Within ML-r²SCAN with HSE06's shift, non-crystalline Ge–Te–Se (23 at.% Ge, 13 at.% Te and 64 at.% Se) (remark: a learned potential made the glass; this method failed a lab check) is found to have an estimated Tauc gap of 1.5 eV.
non-crystalline Ga0.56Hf0.44Ox was studied in ML-r²SCAN with HSE06's shift (remark: a learned potential made the glass; this method failed a lab check), where its estimated Tauc gap equals 4.6 eV.
non-crystalline Zr0.71Al0.29Ox was studied in ML-r²SCAN with HSE06's shift (remark: a learned potential made the glass; this method failed a lab check), where its estimated Tauc gap equals 5.2 eV.
non-crystalline Ge0.53Si0.39Al0.08Ox was studied in ML-r²SCAN with HSE06's shift (remark: a learned potential made the glass; this method failed a lab check), where its estimated Tauc gap equals 5.3 eV.
non-crystalline Hf0.66Li0.3Ta0.04Ox was studied in ML-r²SCAN with HSE06's shift (remark: a learned potential made the glass; this method failed a lab check), where its estimated Tauc gap equals 5.4 eV.
amorphous Sb41Ge6Se35Te18 was studied in ML-r²SCAN with HSE06's shift (remark: a learned potential made the glass; this method failed a lab check), where its estimated Tauc gap equals 0.8 eV.
non-crystalline Al-Sr-O-N (cation ratio Al:Sr = 56:44, N/(N+O) = 0.49) was studied in ML-r²SCAN with HSE06's shift (remark: a learned potential made the glass; this method failed a lab check), where its estimated Tauc gap equals 3.2 eV.
Within ML-r²SCAN with HSE06's shift, non-crystalline In–Te–Se (18 at.% In, 72 at.% Te and 10 at.% Se) (remark: a learned potential made the glass; this method failed a lab check) is found to have an estimated Tauc gap of 0.7 eV.
non-crystalline Al-Mg-O-N (cation ratio Al:Mg = 94:6, N/(N+O) = 0.38) was studied in ML-r²SCAN with HSE06's shift (remark: a learned potential made the glass; this method failed a lab check), where its estimated Tauc gap equals 4.3 eV.
Within ML-r²SCAN with HSE06's shift, non-crystalline Ta0.43B0.43Lu0.14Ox (remark: a learned potential made the glass; this method failed a lab check) is found to have an estimated Tauc gap of 5.0 eV.
Within ML-r²SCAN with HSE06's shift, non-crystalline silicon germanium oxide (Ge/(Si+Ge) = 0.07) (remark: a learned potential made the glass; this method failed a lab check) is found to have an estimated Tauc gap of 6.8 eV.
amorphous Ga17As11Se72 was studied in ML-r²SCAN with HSE06's shift (remark: a learned potential made the glass; this method failed a lab check), where its estimated Tauc gap equals 1.4 eV.
Within ML-r²SCAN with HSE06's shift, non-crystalline Sb–Se–S (25 at.% Sb, 65 at.% Se and 10 at.% S) (remark: a learned potential made the glass; this method failed a lab check) is found to have an estimated Tauc gap of 1.2 eV.
Within ML-r²SCAN with HSE06's shift, non-crystalline Ti0.55Ta0.28Zr0.17Ox (remark: a learned potential made the glass; this method failed a lab check) is found to have an estimated Tauc gap of 4.2 eV.
non-crystalline Sn0.6W0.3Ge0.1Ox was studied in ML-r²SCAN with HSE06's shift (remark: a learned potential made the glass; this method failed a lab check), where its estimated Tauc gap equals 3.6 eV.
non-crystalline Sr-Ca-O-N (cation ratio Sr:Ca = 74:26, N/(N+O) = 0.42) was studied in ML-r²SCAN with HSE06's shift (remark: a learned potential made the glass; this method failed a lab check), where its estimated Tauc gap equals 2.3 eV.
non-crystalline Zn–Si–As–Se (13 at.% Zn, 8 at.% Si, 5 at.% As and 74 at.% Se) was studied in ML-r²SCAN with HSE06's shift (remark: a learned potential made the glass; this method failed a lab check), where its estimated Tauc gap equals 1.6 eV.
Within ML-r²SCAN with HSE06's shift, non-crystalline Zr0.41Bi0.4Y0.19Ox (remark: a learned potential made the glass; this method failed a lab check) is found to have an estimated Tauc gap of 3.6 eV.
Within ML-r²SCAN with HSE06's shift, non-crystalline HfSrOx (Hf:Sr = 86:14) (remark: a learned potential made the glass; this method failed a lab check) is found to have an estimated Tauc gap of 5.5 eV.
Within ML-r²SCAN with HSE06's shift, non-crystalline Si-Al-Zr-O-N (cation ratio Si:Al:Zr = 54:43:3, N/(N+O) = 0.06) (remark: a learned potential made the glass; this method failed a lab check) is found to have an estimated Tauc gap of 5.7 eV.
amorphous Si55Ca28N17 oxynitride with 47% N was studied in ML-r²SCAN with HSE06's shift (remark: a learned potential made the glass; this method failed a lab check), where its estimated Tauc gap equals 4.8 eV.
non-crystalline Si-Al-O-N (cation ratio Si:Al = 67:33, N/(N+O) = 0.54) was studied in ML-r²SCAN with HSE06's shift (remark: a learned potential made the glass; this method failed a lab check), where its estimated Tauc gap equals 5.1 eV.
amorphous Hf47Si35Co14Al4 oxide was studied in ML-r²SCAN with HSE06's shift (remark: a learned potential made the glass; this method failed a lab check), where its estimated Tauc gap equals 4.9 eV.
Within ML-r²SCAN with HSE06's shift, non-crystalline La0.37Zr0.29Si0.18Ba0.16Ox (remark: a learned potential made the glass; this method failed a lab check) is found to have an estimated Tauc gap of 5.4 eV.
Within ML-r²SCAN with HSE06's shift, non-crystalline Si-Ca-O-N (cation ratio Si:Ca = 78:22, N/(N+O) = 0.43) (remark: a learned potential made the glass; this method failed a lab check) is found to have an estimated Tauc gap of 5.3 eV.
non-crystalline LaScTiHfOx (La:Sc:Ti:Hf = 78:8:7:7) was studied in ML-r²SCAN with HSE06's shift (remark: a learned potential made the glass; this method failed a lab check), where its estimated Tauc gap equals 4.8 eV.
Within ML-r²SCAN with HSE06's shift, amorphous Zr40Zn26Hf25Cu9 oxide (remark: a learned potential made the glass; this method failed a lab check) is found to have an estimated Tauc gap of 4.5 eV.
Within ML-r²SCAN with HSE06's shift, amorphous Te18Ta7Se75 (remark: a learned potential made the glass; this method failed a lab check) is found to have an estimated Tauc gap of 1.1 eV.
non-crystalline Ga–Sb–Se (25 at.% Ga, 35 at.% Sb and 40 at.% Se) was studied in ML-r²SCAN with HSE06's shift (remark: a learned potential made the glass; this method failed a lab check), where its estimated Tauc gap equals 0.7 eV.
non-crystalline Ga–Te–S (17 at.% Ga, 53 at.% Te and 30 at.% S) was studied in ML-r²SCAN with HSE06's shift (remark: a learned potential made the glass; this method failed a lab check), where its estimated Tauc gap equals 0.7 eV.
Within ML-r²SCAN with HSE06's shift, amorphous Ge22Ga20Se47Te11 (remark: a learned potential made the glass; this method failed a lab check) is found to have an estimated Tauc gap of 1.2 eV.
amorphous Mg53Si45B2 oxynitride with 50% N was studied in ML-r²SCAN with HSE06's shift (remark: a learned potential made the glass; this method failed a lab check), where its estimated Tauc gap equals 4.5 eV.